# Surrogate-model predictions for real and hypothetical materials

ML-r²SCAN+rVV10 run on Cu3Au(111) on Ti-ended Ti5Si3(0001) (Mn5Si3 structure) (remark: this method failed a lab check) finished: work of separation = 3.11 J/m²